Estimates, from a fitted model

Columns: ML-estimated microhardness [GPa]; ML-estimated highest optical phonon frequency [wavenumbers]
Ba8Zr3Hg3S18 | 2.32, 390
Ni1.04Bi0.0193Si1.9107 | 10.6, 360
Si2InSe | 3.62, 450
Bi<sub>2</sub>K<sub>2</sub>O<sub>6</sub>PbRb<sub>2</sub> | 2.09, 610
Sm<sub>0.5</sub>La<sub>0.5</sub>Tl<sub>3</sub> | 1.06, 130
Ca3O6Sc2 | 7.6, 670
BrK<sub>3</sub>O | 0.90, 270
HgTe<sub>0.99</sub>S<sub>0.01</sub> | 0.296, 150
B<sub>4</sub>MnNb | 20.9, 920
V5Se8 | 3.93, 310
Eu<sub>2</sub>Tl | 0.67, 110
MoNbPdTaW | 6.1, 260
Ti<sub>0.14</sub>Ta<sub>0.86</sub>C | 29.6, 700
Pr<sub>0.06</sub>Tl<sub>3.94</sub>SnTe<sub>3</sub> | 1.07, 110
cubic BCo<sub>3</sub>Nd (No. 221) | 6.5, 500
B<sub>7</sub>Ir<sub>6</sub>Nd<sub>4</sub>Pd<sub>10</sub> | 7.3, 580
P<sub>12</sub>Se<sub>0.25</sub>S<sub>0.75</sub> | 2.80, 600
Bi<sub>2</sub>Eu<sub>2</sub>Yb | 1.50, 120
AsNa<sub>7</sub>S<sub>6</sub> | 1.20, 400
GeOSr | 5.0, 560
Cd<sub>0.95</sub>Mg<sub>0.05</sub>B<sub>7</sub> | 24.9, 1100
Hf0.1Nb0.9C0.94 | 22.4, 650
Dy<sub>0.92</sub>Tb<sub>0.08</sub> | 0.57, 140
YCd2Bi2 | 1.22, 150